In$_{x}$Ga$_{1-x}$Sb (x = 0.25)/CdSe heterojunction, pseudomorphic on InP(001) | ML-HSE06+SOC (remark: this method failed a lab check) | ΔE$_{v}$ (In$_{0.25}$Ga$_{0.75}$Sb relative to CdSe) 1.6 eV
Si$_{1-x}$Ge$_{x}$ (x = 0.375)/Si$_{1-x}$Ge$_{x}$ (x = 0.25) heterojunction, pseudomorphic on Si$_{0.955}$Ge$_{0.045}$(110) | ML-HSE06+SOC (remark: this method failed a lab check) | ΔE$_{v}$ (Si$_{0.625}$Ge$_{0.375}$ relative to Si$_{0.75}$Ge$_{0.25}$) 0.1 eV
CdS0.6875Se0.3125/In0.375Al0.625Sb on AlSb(001) | ML-HSE06+SOC (remark: this method failed a lab check) | ΔE$_{v}$ (CdS$_{0.6875}$Se$_{0.3125}$ relative to In$_{0.375}$Al$_{0.625}$Sb) -1.5 eV
In$_{x}$Ga$_{1-x}$P (x = 0.9375)/In$_{0.25}$Al$_{0.125}$Ga$_{0.625}$As heterojunction, pseudomorphic on In$_{0.25}$Al$_{0.75}$As(001) | ML-HSE06+SOC (remark: this method failed a lab check) | ΔE$_{v}$ (In$_{0.9375}$Ga$_{0.0625}$P relative to In$_{0.25}$Al$_{0.125}$Ga$_{0.625}$As) -0.3 eV
Hg$_{x}$Zn$_{1-x}$Se (x = 0.6875)/Zn$_{0.1875}$Cd$_{0.1875}$Mg$_{0.625}$S$_{0.3125}$Se$_{0.6875}$ heterojunction, pseudomorphic on InP(001) | ML-HSE06+SOC (remark: this method failed a lab check) | ΔE$_{v}$ (Hg$_{0.6875}$Zn$_{0.3125}$Se relative to Zn$_{0.1875}$Cd$_{0.1875}$Mg$_{0.625}$S$_{0.3125}$Se$_{0.6875}$) 1.0 eV
Al0.625Ga0.375As0.8125Sb0.1875/AlAs on Zn0.875Cd0.125Se(001) | ML-HSE06+SOC (remark: this method failed a lab check) | ΔE$_{v}$ (Al$_{0.625}$Ga$_{0.375}$As$_{0.8125}$Sb$_{0.1875}$ relative to AlAs) 0.5 eV
In$_{x}$Al$_{1-x}$As (x = 0.125)/MgSe heterojunction, pseudomorphic on ZnTe(001) | ML-HSE06+SOC (remark: this method failed a lab check) | ΔE$_{v}$ (In$_{0.125}$Al$_{0.875}$As relative to MgSe) 1.6 eV
In$_{0.1875}$Al$_{0.0625}$Ga$_{0.75}$As/Al$_{0.375}$Ga$_{0.625}$As$_{0.8125}$P$_{0.1875}$ heterojunction, pseudomorphic on InP(001) | ML-HSE06+SOC (remark: this method failed a lab check) | ΔE$_{v}$ (In$_{0.1875}$Al$_{0.0625}$Ga$_{0.75}$As relative to Al$_{0.375}$Ga$_{0.625}$As$_{0.8125}$P$_{0.1875}$) 0.1 eV
Ge/Al0.75Ga0.25As0.6875P0.3125 on InAs0.3125P0.6875(110) | ML-HSE06+SOC (remark: this method failed a lab check) | ΔE$_{v}$ (Ge relative to Al$_{0.75}$Ga$_{0.25}$As$_{0.6875}$P$_{0.3125}$) 1.0 eV
Al$_{x}$Ga$_{1-x}$As (x = 0.375)/In$_{0.3125}$Al$_{0.125}$Ga$_{0.5625}$P heterojunction, pseudomorphic on GaAs$_{0.1875}$P$_{0.8125}$(001) | ML-HSE06+SOC (remark: this method failed a lab check) | ΔE$_{v}$ (Al$_{0.375}$Ga$_{0.625}$As relative to In$_{0.3125}$Al$_{0.125}$Ga$_{0.5625}$P) 0.4 eV
AlP0.9375Sb0.0625/Al0.9375Ga0.0625As0.9375P0.0625 on GaAs(001) | ML-HSE06+SOC (remark: this method failed a lab check) | ΔE$_{v}$ (AlP$_{0.9375}$Sb$_{0.0625}$ relative to Al$_{0.9375}$Ga$_{0.0625}$As$_{0.9375}$P$_{0.0625}$) -0.1 eV
In$_{x}$Al$_{1-x}$P (x = 0.375)/Al$_{0.4375}$Ga$_{0.5625}$As$_{0.0625}$Sb$_{0.9375}$ heterojunction, pseudomorphic on Al$_{0.8125}$Ga$_{0.1875}$Sb(001) | ML-HSE06+SOC (remark: this method failed a lab check) | ΔE$_{v}$ (In$_{0.375}$Al$_{0.625}$P relative to Al$_{0.4375}$Ga$_{0.5625}$As$_{0.0625}$Sb$_{0.9375}$) -0.7 eV
In$_{x}$Al$_{1-x}$As (x = 0.8125)/In$_{0.625}$Al$_{0.375}$As$_{0.5}$Sb$_{0.5}$ heterojunction, pseudomorphic on In$_{0.5}$Al$_{0.5}$P(001) | ML-HSE06+SOC (remark: this method failed a lab check) | ΔE$_{v}$ (In$_{0.8125}$Al$_{0.1875}$As relative to In$_{0.625}$Al$_{0.375}$As$_{0.5}$Sb$_{0.5}$) -0.5 eV
Si$_{0.6875}$Ge$_{0.1875}$Sn$_{0.125}$/GaAs$_{1-x}$P$_{x}$ (x = 0.4375) heterojunction, pseudomorphic on Ge(001) | ML-HSE06+SOC (remark: this method failed a lab check) | ΔE$_{v}$ (Si$_{0.6875}$Ge$_{0.1875}$Sn$_{0.125}$ relative to GaAs$_{0.5625}$P$_{0.4375}$) 0.3 eV
InAs$_{1-x}$P$_{x}$ (x = 0.5625)/Al$_{0.375}$Ga$_{0.625}$As$_{0.0625}$Sb$_{0.9375}$ heterojunction, pseudomorphic on In$_{0.375}$Al$_{0.625}$As(001) | ML-HSE06+SOC (remark: this method failed a lab check) | ΔE$_{v}$ (InAs$_{0.4375}$P$_{0.5625}$ relative to Al$_{0.375}$Ga$_{0.625}$As$_{0.0625}$Sb$_{0.9375}$) -0.8 eV
Zn$_{x}$Mg$_{1-x}$Se (x = 0.875)/In$_{x}$Al$_{1-x}$P (x = 0.5) heterojunction, pseudomorphic on AlAs$_{0.9375}$Sb$_{0.0625}$(001) | ML-HSE06+SOC (remark: this method failed a lab check) | ΔE$_{v}$ (Zn$_{0.875}$Mg$_{0.125}$Se relative to In$_{0.5}$Al$_{0.5}$P) -0.3 eV